Rough figures, taken from calculations and perturbed at random

YOF, Zn on interstitial sites carrying total charge +2, rhombohedral / approximate r2SCAN / migration enthalpy (within the (0 0 1) plane): 2.25 eV
SiC, Ga(i) [+3], 4H / approximate r2SCAN / activation energy for migration (within the (0 0 1) plane): 1.62 eV